compound  space group  system  method  remark  result
a-Ta-Bi-O (cation ratio Ta:Bi = 64:36)  -  -  ML-r2SCAN+rVV10  a learned potential made the glass  mass density ρ_m 8.2 g/cm^3
Ti2NbC2  C2/m  (001) surface  ML-RPBE  -  H adsorption energy (RPBE) -1.1 eV
Hg0.5Zn0.375Mg0.125S/Ga0.4375Al0.5625As, (001) orientation, at the in-plane lattice constant of GaP  -  -  ML-HSE06+SOC  this method failed a lab check  conduction band offset (Al0.5625Ga0.4375As relative to Hg0.5Zn0.375Mg0.125S) 0.8 eV
HfTe5  Cmcm  single Te ↔ Hf site swap, charge: 0  ML-r2SCAN+rVV10  -  formation energy of a close antisite pair 2.5 eV